# Values estimated by a neural network

When Sc5GeSe5 (space group C2/m) is calculated with ML-r2SCAN, the vib. free energy (298 K) is -17 meV/atom.
When YAgCu (space group P3) is calculated with ML-r2SCAN, the vib. free energy (298 K) is -49 meV/atom.
We ran ML-r2SCAN on Ba3LaBiO6 (space group R-3c) and found that its vib. free energy (298 K) is -13 meV/atom.
We ran ML-r2SCAN on Ca18Ag2Pd31Au4 (space group I4/mmm) and found that its vib. free energy (298 K) is -44 meV/atom.